Rough figures, taken from calculations and perturbed at random.

In the approximate PBE0 description of the aluminum–nitrogen complex (Al_B–N_B) in h-boron nitride (P6₃/mmc, No. 194) (remark: some electrons of Al_B–N_B(-2) may be the host's own; the host may rearrange around Al_B–N_B(-2)), the (0/2−) CTL above the VBM is 5.2 eV.
This section concerns the carbon–vacancy complex (C_O–Vac_O) in ordered Hf₀.₅Zr₀.₅O₂ (Pc, No. 7, alloy with ordered site occupancy) (remark: the host may rearrange around C_O–v_O(+6); C_O–v_O(+6) may not be converged), whose (6+/3+) CTL above the VBM in approximate HSE06 is about 2.45 eV.
With approximate HSE06, the (+/0) CTL above the VBM for the silicon–fluorine complex (Si_In–Fᵢ) in c-indium sesquioxide (remark: the host may rearrange around Si_In–F_i(+1); Si_In–F_i(0) is lower with its parts further apart; Si_In–F_i can rearrange into a lower defect) is about 1.78 eV.
According to approximate HSE06, the (0/2−) CTL above the VBM for the germanium–hydrogen complex (Ge_La–Hᵢ) in A-lanthanum(III) oxide (remark: the host may rearrange around Ge_La–H_i(0); the host may rearrange around Ge_La–H_i(-2)) equals 3.56 eV.
Approximate PBE0 predicts the (0/2−) CTL above the VBM for the lanthanum–yttrium complex (La_Zr–Y_Hf) in ordered Hf₀.₅Zr₀.₅O₂ (Pc, No. 7, alloy with ordered site occupancy) to be about 1.9 eV.
Next is the carbon–copper complex (C_O–Cuᵢ) in alpha-quartz silicon(IV) oxide (remark: the host may rearrange around C_O–Cu_i(-3); C_O–Cu_i(-3) may not be converged), where approximate r2SCAN puts the (−/3−) CTL above the VBM at about 6.78 eV.
Note on the magnesium–vacancy complex (Mg_Si–Vac_N) in beta-trisilicon tetranitride: (2−/3−) CTL above the VBM with approximate PBE0 is 5.4 eV.
The approximate r2SCAN value of the (+/0) CTL above the VBM for the beryllium–zinc complex (Be_Ga–Zn_Ga) in β-gallia (C2/m, No. 12) (remark: the host may rearrange around Be_Ga–Zn_Ga(+1)) is about -0.69 eV.
The short answer is that the approximate r2SCAN (2+/0) CTL above the VBM for C on N's site next to C on N's site in Si2N2O (Cmc21) is about -0.3 eV.
The short answer is that the approximate r2SCAN (0/−) CTL above the VBM for the nitrogen–vacancy complex (N_O–Vac_O) in rhombohedral lanthanum aluminum oxide (R3̄c, No. 167) is 3.60 eV.
According to approximate PBE0, the (2+/+) CTL above the VBM for Zn on Ga's site next to interstitial Li in β-Ga2O3 (C2/m) equals 0.9 eV.
For the sulfur–tin complex (S_O–Sn_Ga) in monoclinic gallia (remark: S_O–Sn_Ga(+5) may not be converged), the approximate HSE06 (5+/3+) CTL above the VBM is 0.58 eV.
With the approximate PBE0 functional, the (−/3−) CTL above the VBM for the nitrogen–vacancy complex (N_O–Vac_O) in hafnium(IV) silicate (I4₁/amd, No. 141) works out to about 7.0 eV.
Within the approximate PBE0 approximation, the (+/0) CTL above the VBM for the fluorine–nitrogen complex (F_O–N_O) in cubic scandium(III) oxide (Ia3̄, No. 206) takes the value about 2.55 eV.
Approximate HSE06 (2+/0) CTL above the VBM for the fluorine–fluorine complex (F_O–F_O) in alpha-quartz silicon(IV) oxide: 3.72 eV.
Estimated (0/−) CTL above the VBM for the scandium–nitrogen complex (Sc_Al–Nᵢ) in aluminium nitride (approximate HSE06): about 2.9 eV.
The short answer is that the approximate HSE06 (3+/0) CTL above the VBM for nitrogen at the oxygen position (N_O) in zinc monoxide (remark: the host may rearrange around N_O(+3)) is about 0.2 eV.
